Machine-learning estimates, not calculations

wurtzite GaN, Cl_N substitutional defect as a nearest neighbour of one Cl atom in an interstitial position; ML-predicted HSE06 (remark: shallow levels aren't counted); ε(+3/+1) − E_V 1.34 eV
4H-SiC [P63mc], Al on C's site next to Sc on Si's site; estimated HSE06 (remark: shallow levels aren't counted); location of ε(-1/-2) above the valence band edge 2.52 eV